Rough figures, taken from calculations and perturbed at random

Crystal & Case & Method & Remark & Result \\
\hline
4H-SiC & Cl on the C site (Cl_C) & approximate HSE & - & (-/0) CTL above the VBM 2.84 eV \\
Si-I & In-Zn pair (In_Si–Zn_Si) & approximate HSE & - & (-/0) CTL above the VBM -0.03 eV \\
corundum (Al2O3) & Y-vacancy pair (Y_Al–V_Al) & approximate HSE & Y_Al–v_Al(+1) can rearrange into a lower defect; the host may rearrange around Y_Al–v_Al(+1); Y_Al–v_Al can rearrange into a lower defect & (0/+) CTL above the VBM 0.83 eV \\